Approximate values from a learned model for materials that may not exist.

- Ag5Cd4CuGa2In8Li4S24 (P-4), neutral vacancy on the Ag sublattice, Ag-rich: ML-DFT (r2SCAN) formation energy 0.96 eV
- O4SnTi (Cmcm), neutral vacancy on the O sublattice, O-rich: ML-DFT (r2SCAN) formation energy 3.82 eV
- Ca2MnGaC (P4/mmm), neutral Ca vacancy, Ca-rich: ML-DFT (PBEsol) formation energy 2.54 eV
- ZrO2 (zirconia) (P4_2/mnm), neutral vacancy on the Zr sublattice, Zr-rich: ML-DFT (r2SCAN) formation energy 16.49 eV
- At5CPr3 (P-1), neutral vacancy on the Pr sublattice, Pr-rich: ML-r2SCAN+rVV10 formation energy 3.67 eV
- GeHo3Ta4 (P-62c), neutral vacancy on the Ta sublattice, Ta-rich: ML-DFT (PBEsol) formation energy 1.99 eV
- CsS6Se2TaW3 (P6_3/mmc), neutral vacancy on the Ta sublattice, Ta-rich: ML-r2SCAN+rVV10 formation energy 6.14 eV
- Fe6Pd (Pmmm), neutral vacancy on the Pd sublattice, Pd-rich: ML-DFT (r2SCAN) formation energy 2.24 eV
- HfNi2 (Fd-3m), neutral vacancy on the Hf sublattice, Hf-rich: ML-DFT (r2SCAN) formation energy 1.93 eV
- Ag2C4N4S4Zn (C2/c), neutral vacancy on the N sublattice, N-rich: ML-DFT (r2SCAN) formation energy 2.42 eV
- BaMo2O6 (Cmm2), neutral vacancy on the Ba sublattice, Ba-rich: ML-DFT (r2SCAN) formation energy 6.06 eV
- KLiPuS3 (Cmcm), neutral S vacancy, S-rich: ML-r2SCAN+rVV10 formation energy 2.47 eV